Rough figures, taken from calculations and perturbed at random.

Property: ΔΦBn; system: Sb for Si in the film (site 2, with 5 Ti, 2 Ge and 1 Si as neighbours) at a contact of amorphous Ti0.50(Si,Ge)0.50 on Si0.5Ge0.5, sample 22; approximate r2SCAN (VASP, relaxed, spin orbit: False) value: 0.03 eV.
For Zn in place of Al or Ga at the interface of AlAs on GaAs(001) (1.56×10¹⁴ per cm²), we find the approximate DFT-r2SCAN segregation energy E_seg from the AlAs interior to be -0.25 eV.
In the case of the lithium-lithium pair (Li_Ga–Li_Ga) in α-GaN (remark: the host may rearrange around Li_Ga–Li_Ga(0)), the pairing energy (positive = bound) for neutral defects from approximate DFT-HSE06 is about 1.7 eV.
For reference, the approximate DFT-r2SCAN E(2+/+) - E_VBM for the oxygen-niobium pair (O_i–Nb_Hf) in monoclinic HfO2 (remark: Nb_Hf–O_i(+1) is lower with its parts further apart) is about 0.01 eV.
Modelling the oxygen-germanium pair (O_i–Ge_Zr) in monoclinic ZrO2 (P21/c) with approximate DFT-HSE06, one finds that the E(0/2−) - E_VBM is 2.81 eV.
